Ni(001)/LaOBr(001) stack by ML-r2SCAN+rVV10 (remark: this method failed a lab check) → work of separation 0.7 J/m²
Cu(111) on PbF2(110) (fluorite structure) by ML-r2SCAN+rVV10 (remark: this method failed a lab check) → work of separation 0.5 J/m²
RuAl(110) on SiO2(001) (α-cristobalite structure) by ML-r2SCAN+rVV10 (remark: this method failed a lab check) → work of separation 2.1 J/m²
Ag(111)/PtSi(210) stack by ML-r2SCAN+rVV10 (remark: this method failed a lab check) → work of separation 2.1 J/m²
Sn(100)/Mg2SiO4(100) stack by ML-r2SCAN+rVV10 (remark: this method failed a lab check) → work of separation 0.6 J/m²
Pd(001)/MgF2(100) stack by ML-r2SCAN+rVV10 (remark: this method failed a lab check) → work of separation 0.4 J/m²
Bi(0001)/LiGaO2(100) stack by ML-r2SCAN+rVV10 (remark: this method failed a lab check) → work of separation 0.7 J/m²
V(110)/Ti-terminated Ti5Si3(0001) stack by ML-r2SCAN+rVV10 (remark: this method failed a lab check) → work of separation 4.0 J/m²
Ir(111)/ZrSi(210) stack by ML-r2SCAN+rVV10 (remark: this method failed a lab check) → work of separation 4.5 J/m²
Ir(111)/HfC(001) stack by ML-r2SCAN+rVV10 (remark: this method failed a lab check) → work of separation 3.5 J/m²
Ir(111)/Nb2O5(100) stack by ML-r2SCAN+rVV10 (remark: this method failed a lab check) → work of separation 1.2 J/m²
Ir(111)/SrSnO3(001) stack by ML-r2SCAN+rVV10 (remark: this method failed a lab check) → work of separation 1.9 J/m²